Rough figures, taken from calculations and perturbed at random

The nearest-neighbour pair of substitutional Sn on the Si site and one Ni atom in an interstitial position in diamond cubic Si was studied in approximate HSE06, where its energy released by the reaction Sn_Si(0) + Ni_i(0) + h⁺ → Sn_Si–Ni_i(+1) equals 0.33 eV.
A single Ca atom replacing Al in the first coordination shell of Ga occupying one Al site in α-Al2O3 was studied in approximate HSE06, where its thermodynamic charge transition level (+2/+1) from the valence band equals 0.75 eV.
A nearest-neighbor pair of a missing N atom and P on the N site in wurtzite GaN (P63mc) was studied in approximate HSE06, where its binding energy (positive if they attract) (P_N(0) + v_N(0) → P_N–v_N(0)) equals 0.3 eV.
Within approximate HSE06, the S_O-Y_Hf complex in monoclinic HfO2 (remark: a level of S_O–Y_Hf may be missing) is found to have a stabilization energy of the pair in S_O(+4) + Y_Hf(-1) → S_O–Y_Hf(+3) of 1.13 eV.